Estimates for ideal, clean interfaces

We ran ML-predicted r2SCAN+rVV10 on a CuZn(110)/N-terminated antiperovskite-type Ti3AlN(001) stack (remark: this method has passed no lab check, and failed one on pairs that react) and found that its interface separation energy is 2.38 J/m^2.

We ran ML-predicted r2SCAN+rVV10 on P4/nmm ZrSiS(001) on I-42d SiO2(001) (remark: this method failed a lab check: work of separation) and found that its work of separation per unit area is 1.23 J/m^2.

We ran ML-predicted r2SCAN+rVV10 on P63/mcm Zr5Si3(10-10) with a Fm-3m Ir(100) overlayer and found that its work of separation per unit area is 6.22 J/m^2.

We ran ML-predicted r2SCAN+rVV10 on Im-3m V(100) on P63/mmc InSe(0001) (remark: this method failed a lab check: work of separation) and found that its work of separation per unit area is 1.94 J/m^2.

We ran ML-predicted r2SCAN+rVV10 on Cmce Ga(001) with a Pm-3n Nb3Au(100) overlayer and found that its work of separation per unit area is 3.52 J/m^2.

We ran ML-predicted r2SCAN+rVV10 on I4/mmm In(101) with a Fm-3m ThP(100) overlayer and found that its work of separation per unit area is 1.2 J/m^2.

When Fm-3m Pt(110) with a P63/mmc Ti2AlC(0001) overlayer is calculated with ML-predicted r2SCAN+rVV10, the work of separation per unit area is 5.89 J/m^2.

When P213 OsSi(100) with an I41/amd Zr9S2(001) overlayer is calculated with ML-predicted r2SCAN+rVV10 (remark: this method failed a lab check: work of separation), the work of separation per unit area is 4.67 J/m^2.

When Pm-3m TaIr3(100) with a P63mc MoN(10-10) overlayer is calculated with ML-predicted r2SCAN+rVV10, the work of separation per unit area is 5.45 J/m^2.

When Cmcm HfGe2(001) on P63/mmc NbSe2(0001) is calculated with ML-predicted r2SCAN+rVV10, the work of separation per unit area is 0.93 J/m^2.

We ran ML-predicted r2SCAN+rVV10 on an Au(111)/orthorhombic perovskite-type LaGaO3(100) stack (remark: this method failed a lab check: a work of adhesion's change between two substrates) and found that its interface separation energy is 0.83 J/m^2.

When I4/mmm NbGa3(112) with a Cmcm CaAg(001) overlayer is calculated with ML-predicted r2SCAN+rVV10, the work of separation per unit area is 1.9 J/m^2.